| Crystal | Space group | Case | Method | Remark | Result |
|---|---|---|---|---|---|
| crystalline AgTi on amorphous HfO2 | - | - | ML-r²SCAN | a learned potential made the glass; this method failed a lab check | EWF 3.68 eV |
| Mn<sub>2</sub>Au(001) grown on CaHCl(001) | - | - | ML-r²SCAN+rVV10 | this method failed a lab check | W<sub>sep</sub> 0.41 J/m² |
| amorphous Si87Al7Ta6 oxynitride with 6% N | - | - | ML-r²SCAN | a learned potential made the glass | estimated band gap including tail states 3.60 eV |
| BaSi<sub>6</sub>–SiGe(001) interface | - | - | ML-r²SCAN with HSE06 band edges | this method failed a lab check | barrier height Φ<sub>Bn</sub> 0.77 eV |
| AlAs/In0.5625Al0.4375P on GaAs0.375P0.625(001) | - | - | ML-HSE06 with spin–orbit coupling | this method failed a lab check | valence band offset E<sub>v</sub>(AlAs) − E<sub>v</sub>(In<sub>0.5625</sub>Al<sub>0.4375</sub>P) 0.17 eV |
| hexagonal Ca<sub>4</sub>P<sub>2</sub>Se<sub>3</sub>O<sub>15</sub> | No. 187 | P–Ca antisite pair, charge: 0 | ML-r²SCAN | - | energy cost of swapping two nearby atoms 5.08 eV |
| LaScO<sub>3</sub>/Sr<sub>0.5</sub>Pb<sub>0.5</sub>SnO<sub>3</sub> heterostructure, (001) orientation, at the in-plane lattice constant of AgNbO<sub>3</sub> | - | - | an ML model of a dielectric-dependent hybrid with spin–orbit coupling | this method failed a lab check | conduction band offset E<sub>c</sub>(Sr<sub>0.5</sub>Pb<sub>0.5</sub>SnO<sub>3</sub>) − E<sub>c</sub>(LaScO<sub>3</sub>) -2.38 eV |
| P21/m HfSe3(001) on Pm-3m NdB6(111) | - | - | ML-r²SCAN+rVV10 | this method failed a lab check | W<sub>sep</sub> 0.59 J/m² |
| Zn3Mo2O9 | P21/m | - | ML-HSE06 | without LO-TO splitting | maximum zone-center phonon frequency (no LO-TO splitting) 1011 cm^-1 |
| melt-quenched amorphous Ag<sub>0.46</sub>Te<sub>0.21</sub>Se<sub>0.33</sub> | - | - | ML-r²SCAN+rVV10 | a learned potential made the glass | Young's modulus 33.5 GPa |
| TiSi<sub>2</sub>(001) [Fddd] grown on WS<sub>2</sub>(0001) | - | - | ML-r²SCAN+rVV10 | this method failed a lab check | W<sub>sep</sub> 0.61 J/m² |
| Zr12Ni6Au | Im-3 | - | ML-r²SCAN | - | Drude plasma frequency 2.01 eV |
| tetragonal Li<sub>3</sub>Y<sub>14</sub>Zn<sub>9</sub>Si<sub>2</sub>Ni<sub>2</sub> | No. 139 | - | ML-BEEF-vdW | - | estimated electronic band gap 0.00 eV |
| orthorhombic GeSb<sub>4</sub>PdRh<sub>6</sub> | No. 26 | - | ML-r²SCAN | - | shear modulus of elasticity 59 GPa |
| melt-quenched amorphous Si<sub>0.18</sub>As<sub>0.27</sub>Te<sub>0.38</sub>Se<sub>0.17</sub> | - | - | ML-r²SCAN+rVV10 | a learned potential made the glass | material density 4.49 g cm⁻³ |
| hexagonal MgCO<sub>2</sub> | No. 194 | - | ML-r²SCAN+rVV10 | - | shear modulus of elasticity 53 GPa |